Calculated results with some random noise added

| Compound | Symmetry | Case | Functional | Result |
|---|---|---|---|---|
| 4H-SiC | P63mc | P on Si's site next to a vacancy of C | approximate HSE | complex binding energy (E_F at the VBM, energy cost of separating the pair) -1.11 eV |
| Al2O3 | R-3c | S migration by the interstitial mechanism, corundum, charge -2 | approximate r²SCAN | E_mig for 3D diffusion 2.21 eV |
| monoclinic HfO₂ | - | (Y_Hf + Liᵢ) complex | approximate HSE | complex binding energy (Y_Hf[-1] + Liᵢ[+1] ⇌ (Y_Hf–Liᵢ)[0], energy cost of separating the pair) 0.33 eV |